Estimates for ideal, clean interfaces

When the rhombohedral Ti5Al2C3(0001)/CsCl-type TiRe(100) interface is calculated with surrogate r2SCAN+rVV10, the work of interfacial separation is 5.11 J/m².

When Pm-3n V3Ge(100) on R-3c Ni3C(10-14) is calculated with surrogate r2SCAN+rVV10, the work of interfacial separation is 4.6 J/m².

We ran surrogate r2SCAN+rVV10 on the hexagonal LaBr3(11-20)/cubic AlP(110) interface and found that its work of interfacial separation is 0.44 J/m².

When the hexagonal Zn(0001)/face-centered cubic Pt(110) interface is calculated with surrogate r2SCAN+rVV10, the work of interfacial separation is 4.14 J/m².

When the cubic HfW2(111)/pyrite-type PdSb2(111) interface is calculated with surrogate r2SCAN+rVV10, the work of interfacial separation is 4.33 J/m².

We ran surrogate r2SCAN+rVV10 on the trigonal Ti2O(10-10)/CaF2-type NiSi2(111) interface and found that its work of interfacial separation is 3.93 J/m².

We ran surrogate r2SCAN+rVV10 on the tetragonal RbAgO(110)/tetragonal BaWO4(101) interface and found that its work of interfacial separation is 0.74 J/m².

When the cubic LaMg(111)/tetragonal Zr2Si(001) interface is calculated with surrogate r2SCAN+rVV10, the work of interfacial separation is 2.43 J/m².